- Fm-3m YB12(100) on top of P4/nmm SnO(001): ML-r2SCAN+rVV10 (remark: this method failed a lab check) W_sep 1.02 J m-2
- Fm-3m Au(100) on F-43m GaSb(111)A: ML-r2SCAN+rVV10 (remark: this method failed a lab check) W_sep 1.73 J m-2
- Fm-3m Yb(111) on top of P6_3/mmc C(0001): ML-r2SCAN+rVV10 (remark: this method failed a lab check) W_sep 1.09 J m-2
- Fm-3m Rh(111) on top of P-43m Cu3VS4(100), coincidence cell 2: ML-r2SCAN+rVV10 (remark: this method failed a lab check) W_sep 1.63 J m-2
- F-43m BP(100) on top of I4_1/amd In2S3(001): ML-r2SCAN+rVV10 (remark: this method failed a lab check) W_sep 1.67 J m-2
- Fm-3m Li2Se(110) on top of P4/nmm LaCuOS(102): ML-r2SCAN+rVV10 (remark: this method failed a lab check) W_sep 0.80 J m-2
- P6_3/mmc TaS2(0001) on top of F-43m GaP(110): ML-r2SCAN+rVV10 (remark: this method failed a lab check) W_sep 0.34 J m-2
- Cmcm CaTi2O4(001) on F-43m BP(110): ML-r2SCAN+rVV10 (remark: this method failed a lab check) W_sep 1.78 J m-2